TiV2O6 [P21] by ML-r2SCAN+U => volume magnetization μ_0M 0.247 T
Sn2Cs3Cl7 [No. 65] by ML-r2SCAN+rVV10 and r2SCAN => polaronic binding energy of a conduction electron 87 meV